Estimated by a model fitted to DFT

surrogate r2SCAN+rVV10 predicts that InGaAs2 (100) [P-4m2] [zincblende (110)] on a Rh2S3 (010) [Pbcn] substrate has a work of separation (WoS) of 1.41 J/m2.